Properties predicted by machine learning for materials that may not exist (not simulated directly).

[ML-r²SCAN+rVV10] R-3 CaSnO3(10-14) grown on Fm-3m MgO(100) (remark: this method failed a lab check): interfacial work of separation = 0.98 J/m^2
[ML-r²SCAN+rVV10] P6_3/mmc Ti2AlN(0001) grown on R-3m SrSn2As2(0001) (remark: this method failed a lab check): interfacial work of separation = 1.90 J/m^2
[ML-r²SCAN+rVV10] Fm-3m CaO(100) on Pna21 MgSiN2(010) (remark: this method failed a lab check): interfacial work of separation = 1.30 J/m^2
[ML-r²SCAN+rVV10] Pm-3m SrZrO3(110) on Fm-3m TaC(100) (remark: this method failed a lab check): interfacial work of separation = 1.73 J/m^2
[ML-r²SCAN+rVV10] I4/mmm Y2BiO2(001) grown on Fm-3m SrO(100) (remark: this method failed a lab check): interfacial work of separation = 0.89 J/m^2
[ML-r²SCAN+rVV10] Fm-3m LaTe(100) grown on P6/mmm LaZn5(10-10) (remark: this method failed a lab check): interfacial work of separation = 1.43 J/m^2
[ML-r²SCAN+rVV10] F-43m SiC(110) grown on P4_2/mnm SnO2(100) (remark: this method failed a lab check): interfacial work of separation = 3.13 J/m^2
[ML-r²SCAN+rVV10] Fm-3m Au(100) grown on F-43m GaP(110) (remark: this method failed a lab check): interfacial work of separation = 1.47 J/m^2